# Machine-learning estimates for real and hypothetical materials (not calculations)

With ML-r²SCAN, we obtain for Ca2Sn in P63/mmc a max. phonon frequency of 220 1/cm.
Calculations on VSi2NiF in Pm with ML-r²SCAN yield a max. phonon frequency of 516 1/cm.
Calculations on KNdW2O8 in Pbcn with ML-r²SCAN yield a max. phonon frequency of 974 1/cm.
With ML-r²SCAN, we obtain for MnPtSn in F4̄3m a max. phonon frequency of 201 1/cm.
With ML-r²SCAN, we obtain for HoTm₂O₄Cl in P4/mmm a max. phonon frequency of 660 1/cm.
Calculations on La₂GeBr₂ in P3̄m1 with ML-r²SCAN+rVV10 yield a max. phonon frequency of 204 1/cm.
Calculations on Ca8Zr3Sb4O24 in I4/mmm with ML-r²SCAN yield a max. phonon frequency of 862 1/cm.
Calculations on Fe3B7O13Cl in R3c with ML-r²SCAN+U yield a max. phonon frequency of 1397 1/cm.
Calculations on Ag₃BO₃ in R3̄c with ML-r²SCAN yield a max. phonon frequency of 1268 1/cm.
Calculations on BaCa5S6 in C2/m with ML-r²SCAN yield a max. phonon frequency of 329 1/cm.
With ML-r²SCAN+U, we obtain for Ba2ScFe2Ge3MoO14 in C2/c a max. phonon frequency of 850 1/cm.
Calculations on AgInSiSe4 in P2/c with ML-r²SCAN+rVV10 yield a max. phonon frequency of 449 1/cm.
Calculations on MgCdTeO6 in P312 with ML-r²SCAN yield a max. phonon frequency of 758 1/cm.
With ML-r²SCAN, we obtain for FeCo₃Zn₄ in P4/mmm a max. phonon frequency of 280 1/cm.
With ML-r²SCAN, we obtain for RbCl in Fm3̄m a max. phonon frequency of 173 1/cm.
Calculations on K₃ReSe₂(TeAs)₄ in P1̄ with ML-r²SCAN yield a max. phonon frequency of 276 1/cm.
With ML-r²SCAN+U, we obtain for RbBa2NpO5 in Immm a max. phonon frequency of 677 1/cm.
With ML-r²SCAN+rVV10, we obtain for Cs3AlAs2 in C2/c a max. phonon frequency of 413 1/cm.
With ML-r²SCAN, we obtain for Ni6BP2 in I4/mmm a max. phonon frequency of 602 1/cm.
With ML-r²SCAN, we obtain for GdY₃In₄O₁₂ in Pmna a max. phonon frequency of 664 1/cm.
With ML-r²SCAN, we obtain for Mg₃Nb₈In₅N₇ in P4mm a max. phonon frequency of 707 1/cm.
With ML-r²SCAN+rVV10, we obtain for ordered Y₂Se₀.₅S₂.₅ in C2/m a max. phonon frequency of 352 1/cm.
Calculations on Y3SmO6 in R-3 with ML-r²SCAN yield a max. phonon frequency of 627 1/cm.
Calculations on LaCu₄Au in F4̄3m with ML-r²SCAN yield a max. phonon frequency of 232 1/cm.
Calculations on Ba₂FeYO₅ in Cmc2₁ with ML-r²SCAN+U yield a max. phonon frequency of 656 1/cm.
Calculations on Ba₇TiTe₄O₅ in P1 with ML-r²SCAN+rVV10 yield a max. phonon frequency of 642 1/cm.
Calculations on CoSeCl in P3m1 with ML-r²SCAN+rVV10 yield a max. phonon frequency of 318 1/cm.
Calculations on Mg2Zn4CdHgO8 in P21/c with ML-r²SCAN+U yield a max. phonon frequency of 648 1/cm.
Calculations on Na₄UMo₄Se₁₆ in I4₁/a with ML-r²SCAN+U yield a max. phonon frequency of 317 1/cm.
With ML-r²SCAN+U, we obtain for ScFeO3 in Pnma a max. phonon frequency of 709 1/cm.
With ML-r²SCAN+rVV10, we obtain for Sc₄MgTe₇ in P3̄m1 a max. phonon frequency of 285 1/cm.
Calculations on RbZnH₃ in P6₃/mmc with ML-r²SCAN yield a max. phonon frequency of 1623 1/cm.